a-Ge0.39Te0.42S0.19 | an ML model of a learned potential | ρ: 4.7 g/cm^3
ordered LiI0.25Br0.375Cl0.375 in P-1, no. 2 | ML-r²SCAN+rVV10 | me*: 0.4 m₀
cubic CaF2(111)/trigonal La2O2S(0001) interface | ML-r²SCAN+rVV10 with HSE06 band edges | valence band offset Ev(CaF2) − Ev(La2O2S): -3.7 eV
MgScTaO5 (101) in P-1, no. 2 | ML-r²SCAN+U | VBM depth below vacuum: 6.9 eV
AlAs0.8125Sb0.1875/Al0.0625Ga0.9375As on GaAs(110) | ML-HSE06 + spin-orbit coupling (remark: this method failed a lab check) | valence band offset Ev(AlAs0.8125Sb0.1875) − Ev(Al0.0625Ga0.9375As): -0.1 eV
a-Cu0.08Te0.57Se0.35 | ML-r²SCAN (remark: a learned potential made the glass) | zero-frequency dielectric constant: 28
Ti3O4(SO4)2 in Cccm, no. 66 | ML-r²SCAN+U | bulk modulus K: 114 GPa
tetragonal β-Bi2O3, F_O, in the growth that favours it most | ML-r²SCAN with HSE06 band edges (remark: further charges may be stable) | formation energy (EF = Eg/2): -0.9 eV
H-terminated diamond(110) contacted by TiGa3 | ML-r²SCAN with HSE06 band edges (remark: this method failed a lab check) | ΦBn: 4.9 eV
CuCoF5 in C2/c, no. 15 | ML-r²SCAN+U | effective mass of holes: 7 m₀
SrTm2Se4 in Pnma, no. 62 | ML-r²SCAN | static dielectric constant κ: 15
Ba2SrGa (001) in Cmcm, no. 63 | ML-r²SCAN+rVV10 | work function: 2.4 eV
BaCa2Hg2TeSe4 (010) in P21, no. 4, from the bulk band edges | ML-HSE06 | VBM depth below vacuum: 5.6 eV
La3In5O12 in Pm, no. 6, at 300 K | ML-r²SCAN | isotopically pure lattice thermal conductivity: 4 W/m·K
CaAg4Sn6 in I-42m, neutral Ca vacancy, Ca-rich | ML-r²SCAN | formation energy: 2.4 eV
Zr4CoC2 in Cmcm, no. 63 | ML-r²SCAN+rVV10 | bulk modulus K: 165 GPa
CuGe2P4AuSe12 in R-3, no. 148, at 300 K | ML-r²SCAN+rVV10 | isotopically pure lattice thermal conductivity: 0.6 W/m·K
GaSO3Cl2F (001) in P-1, no. 2 | ML-r²SCAN+rVV10 | VBM depth below vacuum: 8.4 eV
orthorhombic SrCaGe(001)/cuprite Cu2O(110) interface | ML-r²SCAN+rVV10 with HSE06 band edges | valence band offset Ev(SrCaGe) − Ev(Cu2O): 1.5 eV
HfSiO4/crystalline AlRu interface, with 4.5 O/nm² at the interface | ML-r²SCAN (remark: a learned potential made the glass) | work of separation with slabs frozen at the interface geometry: 1.7 J/m2
SbMo2IrW2 in P21/m, no. 11 | ML-r²SCAN | shear modulus: 87 GPa
ordered Ba5Si0.5Ge0.5As2O12 in P-4, no. 81 | ML-r²SCAN | E_f: -2.6 eV per atom
MgNiAg in P4/nmm, (001) surface | ML-r²SCAN | adsorption energy E_ads of C at the r2SCAN level: 4.2 eV
NbN in Fm-3m, no. 225, neutral V_N, N-rich | ML-r²SCAN | formation energy: 1.2 eV
amorphous Si58B22Mg20 oxynitride with 20% N | ML-r²SCAN+rVV10 (remark: a learned potential made the glass) | ρ: 2.5 g/cm^3
Mg4SrS5 in I-4, no. 82 | ML-HSEsol | electronic contribution to the dielectric constant: 3.8
α-Ta(110)/tetragonal BaS3(100) contact | ML-r²SCAN+rVV10 with HSE06 band edges (remark: this method failed a lab check) | ΦBn: 1.4 eV
VPd5Ga2 in Pbam, no. 55 | ML-r²SCAN | bare plasma frequency ωpl: 2.4 eV
junction between AlGaSb (Al fraction 0.1875) and AlGaSb (Al fraction 0.75) on InAs(001) | ML-HSE06 + spin-orbit coupling (remark: this method failed a lab check) | conduction band offset Ec(Al0.75Ga0.25Sb) − Ec(Al0.1875Ga0.8125Sb): 0.3 eV
Sr6AcFe(BO3)6 in R-3, (31-42) surface, from the bulk band edges | ML-r²SCAN+U | VBM depth below vacuum: 5.7 eV
Ti3Pd12Zn in P4/mmm, Pd migration by the vacancy mechanism, path: the easiest | ML-r²SCAN on a learned potential's paths | diffusion barrier: 0.9 eV
Ta6Ge5 in Ibam, no. 72 | ML-r²SCAN | shear modulus: 100 GPa